Estimates for ideal, clean interfaces

## Ce(001) on MgAl2O4(001) (spinel structure)
ML-estimated r2SCAN+rVV10 results
remark: this method failed a lab check: a work of adhesion's change between two substrates
work of separation: 1 J/m²

## FeNi(001) (P4/mmm)/CuBSe2(110) (I-42d)
ML-estimated r2SCAN+rVV10 results
remark: this method failed a lab check: work of separation
work of separation: 2.2 J/m²

## P63/mmc Nb2GaC(0001) on I4/mmm TiGa3(001)
ML-estimated r2SCAN+rVV10 results
work of separation: 4.4 J/m²

## ZrB2(10-11) (P6/mmm)/LaPd3(100) (Pm-3m)
ML-estimated r2SCAN+rVV10 results
work of separation: 3.8 J/m²

## I41md NbAs(101) on P6/mmm MgB2(10-11)
ML-estimated r2SCAN+rVV10 results
work of separation: 2.1 J/m²

## Pt(111) (Fm-3m)/Na(110) (Im-3m)
ML-estimated r2SCAN+rVV10 results
work of separation: 2.1 J/m²

## R-3c TeO3(0001) on Pnnm FeP2(010)
ML-estimated r2SCAN+rVV10 results
work of separation: 4 J/m²

## ZnGa2Te4(100) (I-4)/CdSnAs2(100) (I-42d)
ML-estimated r2SCAN+rVV10 results
work of separation: 1.1 J/m²

## R-3m Bi2Se3(0001) on R-3m KYS2(0001)
ML-estimated r2SCAN+rVV10 results
work of separation: 0.3 J/m²

## LaZn(110) (Pm-3m)/CuAu(001) (P4/mmm)
ML-estimated r2SCAN+rVV10 results
work of separation: 2.9 J/m²

## FeAl3Si2(110) (Pbcn)/Ir(111) (Fm-3m)
ML-estimated r2SCAN+rVV10 results
work of separation: 4.5 J/m²

## Pm-3m Ni3Si(111) on P63/mmc AuSn(0001)
ML-estimated r2SCAN+rVV10 results
work of separation: 2.7 J/m²